Machine-learning estimates for real and hypothetical materials (not simulated directly).

[ML-r²SCAN] Rb6Pd2PtO6 (R3): hole mass = 19.4 m_e